Properties predicted by machine learning for possibly hypothetical materials (not simulated directly)

BaZrO3/SrSnO3 heterojunction on a (001) PbZrO3 substrate
functional: an ML model of a dielectric-dependent hybrid + spin-orbit coupling
remark: this method failed a lab check
conduction band step from BaZrO3 to SrSnO3: -1.60 eV

NaNbO3/KTaO3 heterojunction on a (001) LaAl0.75Sc0.25O3 substrate
functional: an ML model of a dielectric-dependent hybrid + spin-orbit coupling
remark: this method failed a lab check
conduction band step from NaNbO3 to KTaO3: 0.30 eV

CaSnxTi1−xO3 (x = 0.25)/PbSnO3 heterojunction on a (001) GdScO3 substrate
functional: an ML model of a dielectric-dependent hybrid + spin-orbit coupling
remark: this method failed a lab check
conduction band step from CaSn0.25Ti0.75O3 to PbSnO3: -0.18 eV

β-(AlxGa1−x)2O3 (x = 0.25)/β-(AlxGa1−x)2O3 (x = 0.625) heterojunction on a (001) β-AlIn0.25Ga0.75O3 substrate
functional: an ML model of a dielectric-dependent hybrid + spin-orbit coupling
remark: this method failed a lab check
conduction band step from β-Al0.5Ga1.5O3 to β-Al1.25Ga0.75O3: 0.74 eV

PbHf0.25Ti0.75O3/SrSnO3 on LaScO3(001)
functional: an ML model of a dielectric-dependent hybrid + spin-orbit coupling
remark: this method failed a lab check
conduction band step from PbHf0.25Ti0.75O3 to SrSnO3: 0.23 eV

β-Al0.5In0.5GaO3/β-AlIn0.25Ga0.75O3 on β-Ga2O3(−201)
functional: an ML model of a dielectric-dependent hybrid + spin-orbit coupling
remark: this method failed a lab check
conduction band step from β-Al0.5In0.5GaO3 to β-AlIn0.25Ga0.75O3: 0.53 eV

PbTiO3/Sr0.5Pb0.5Zr0.5Sn0.5O3 on K0.5Ag0.5Ta0.75Sb0.25O3(001)
functional: an ML model of a dielectric-dependent hybrid + spin-orbit coupling
remark: this method failed a lab check
conduction band step from PbTiO3 to Sr0.5Pb0.5Zr0.5Sn0.5O3: 1.49 eV

BaTiO3/LaLuO3 heterojunction on a (001) GdScO3 substrate
functional: an ML model of a dielectric-dependent hybrid + spin-orbit coupling
remark: this method failed a lab check
conduction band step from BaTiO3 to LaLuO3: 3.58 eV